tetragonal Pd3Ag6Li4 (I4/mmm) | ML-r2SCAN | stiffness coefficient c33: 108 GPa
orthorhombic Mn12Ta8P15S5 (Pmm2) | ML-r2SCAN | stiffness coefficient c33: 186 GPa